1. AgNbO3 [R-3c]: ML-DFT-r2SCAN strongest infrared line 120 cm-1
2. Ti₄Hg₂C₃ [P-3m1]: ML-DFT-r2SCAN resistivity times mean free path 19.7 ×10⁻¹⁶ Ω m²
3. Ba2La2ZnPt2Au [R3m]: ML-r2SCAN+rVV10 least unscreened plasma energy over polarisations 2.31 eV
4. K₂S(111)/BiOF(001) heterostructure: ML-r2SCAN+rVV10 with HSE06 band edges conduction offset (film less substrate) 1.70 eV